Surrogate-model predictions

ML-predicted DFT-HSE06 run on sapphire (Al2O3), P_O-C_Al finished: complex binding energy (positive if bound) for neutral pair from neutral constituents = 5.03 eV
surrogate DFT-HSE06 run on 2H-AlN, Zn_Al-Sn_Al finished: complex binding energy (positive if bound) for (Sn_Al–Zn_Al)× from Sn_Al• + Zn_Al′ = 0.59 eV
estimated DFT-HSE06 run on Si2N2O (Cmc21), Na on Si's site next to Ti on Si's site finished: complex binding energy (positive if bound) for neutral pair from neutral constituents = 0.78 eV
estimated DFT-HSE06 run on α-GaN, Si_N-C_N (remark: shallow levels aren't counted) finished: double acceptor level (−1/−2) above E_v = 2.26 eV
ML-predicted DFT-HSE06 run on alpha-quartz SiO2 (No. 154), O_i-C_i finished: complex binding energy (positive if bound) for neutral pair from neutral constituents = 4.18 eV
ML-estimated DFT-HSE06 run on hexagonal La2O3, v_La-Ca_La (remark: shallow levels aren't counted) finished: double acceptor level (−1/−2) above E_v = 1.21 eV
surrogate DFT-HSE06 run on beta-Si3N4, Mn_i-Mg_Si (remark: shallow levels aren't counted) finished: double acceptor level (−1/−2) above E_v = 4.54 eV
ML-predicted DFT-HSE06 run on beta-SiC, S_C-O_Si (remark: shallow levels aren't counted) finished: donor level (+1/0) above E_v = 2.05 eV
ML-estimated DFT-HSE06 run on rutile TiO2 (P42/mnm), vacancy of Ti next to interstitial Mn finished: complex binding energy (positive if bound) for neutral pair from neutral constituents = 6.18 eV
ML-estimated DFT-HSE06 run on m-ZrO2, Cl_i-Sr_Zr finished: complex binding energy (positive if bound) for neutral pair from neutral constituents = 2.05 eV
ML-estimated DFT-HSE06 run on alpha-quartz GeO2 (No. 152), Y_Ge-Ti_Ge (remark: shallow levels aren't counted) finished: acceptor level (0/−1) above E_v = 2.07 eV
ML-estimated DFT-HSE06 run on BN (No. 216), Mn_B-Mg_B (remark: shallow levels aren't counted) finished: acceptor level (0/−1) above E_v = 2.59 eV
surrogate DFT-HSE06 run on zinc-blende GaAs, Hf_Ga-Be_Ga finished: complex binding energy (positive if bound) for (Be_Ga–Hf_Ga)× from Be_Ga′ + Hf_Ga• = 0.32 eV
estimated DFT-HSE06 run on monoclinic HfO2, Sr_Hf-As_Hf (remark: shallow levels aren't counted) finished: transition level (−1/−3) above E_v = 3.8 eV
ML-predicted DFT-HSE06 run on diamond-cubic Ge (No. 227), Te_Ge-Cl_Ge finished: complex binding energy (positive if bound) for neutral pair from neutral constituents = 1.99 eV
surrogate DFT-HSE06 run on CaF2 (No. 225), C_i-Ta_Ca finished: complex binding energy (positive if bound) for neutral pair from neutral constituents = 3.61 eV
ML-DFT-HSE06 run on cubic diamond (C), S_C-Pt_C finished: complex binding energy (positive if bound) for Fermi level at the conduction band minimum = 3.29 eV
ML-predicted DFT-HSE06 run on ordered Hf0.5Zr0.5O2 (No. 7), Li_i-Ga_Hf, long-range-ordered alloy finished: complex binding energy (positive if bound) for (Ga_Hf–Li_i)× from Ga_Hf′ + Li_i• = 0.72 eV
ML-estimated DFT-r2SCAN run on diamond-cubic Si, vacancy-mediated Cu diffusion on the Si sublattice, q = 0 finished: migration barrier = 1.04 eV
ML-DFT-HSE06 run on cubic Y2O3 (No. 206), Li_i-C_O finished: complex binding energy (positive if bound) for Fermi level at the conduction band minimum = 0.62 eV
estimated DFT-HSE06 run on ceria (CeO2), Sc_Ce-Cl_O finished: complex binding energy (positive if bound) for (Cl_O–Sc_Ce)•• from Cl_O• + Sc_Ce• = 1.12 eV
estimated DFT-r2SCAN run on C54 TiSi2, vacancy-mediated As diffusion on the Ti sublattice finished: migration barrier = 3.64 eV
ML-DFT-HSE06 run on sphalerite (ZnS), Fe_i-v_Zn (remark: shallow levels aren't counted) finished: donor level (+1/0) above E_v = 0.35 eV
ML-estimated DFT-r2SCAN run on β-Ga2O3, vacancy-mediated N diffusion on the O sublattice, q = +3 finished: migration barrier = 1.93 eV
estimated DFT-HSE06 run on bixbyite In2O3 (Ia-3), Cu on In's site next to Sc on In's site finished: complex binding energy (positive if bound) for neutral pair from neutral constituents = 0.17 eV